Ga1 In1 S2 Te1 [Cmc2_1, No. 36] / ML-r2SCAN+rVV10 / rigidity modulus: 19.0 GPa
Au14 Se23 Te2 Ti3 [P-31c, No. 163] / ML-r2SCAN+rVV10 / bulk modulus K: 37.6 GPa
two-layer TaSe2 slab / ML-r2SCAN+rVV10 (remark: this method failed a lab check) / work of separation W_sep: 0.359 J/m^2
La4Pt3Zn [Pmm2], (110) surface / ML-RPBE / ΔE_N (RPBE): -0.82 eV